Machine-learned estimates follow: all values approximate what the named method would give, and none is a calculation or measurement. Some random noise has been added.

Modelling Sn on Ge's site next to interstitial Cu in diamond-cubic Ge (Fd-3m) with surrogate HSE06 hybrid DFT, one finds that the binding energy (positive if they attract) (between neutral defects) is about 0.1 eV.
The binding energy (neutral defects, isolated defects minus complex) obtained with surrogate HSE06 hybrid DFT for the Cu_i-N_O associate in rutile germanium oxide (P42/mnm, no. 136) is 2.8 eV.
Next is Ru(0001) bonded to MoO2(010) (tugarinovite type) with 0.15 ML of H in between (remark: not checked against measurements), where surrogate r2SCAN meta-GGA puts the relaxed separation work at 0.9 J/m^2.
The interfacial work of separation obtained with surrogate r2SCAN+rVV10 for In(101) bonded to SiO2(101) (α-cristobalite structure) with 6.1e14 atoms/cm² of Zr in between (remark: this method failed a lab check: a work of adhesion's change between two substrates) is about 0.46 J/m^2.
As for an overlayer of Na(110) on TaN-terminated TaN(0001) (ε-TaN structure) with 1.25 ML of B at the buried interface (remark: not checked against measurements), the relaxed film-substrate work of separation with surrogate r2SCAN meta-GGA comes out at 1.7 J/m^2.
With surrogate HSE06 hybrid DFT, the binding energy (positive if they attract) (between neutral defects) for C on Si's site next to vanadium on Si's site in diamond cubic Si (Fd-3m) is 1.5 eV.
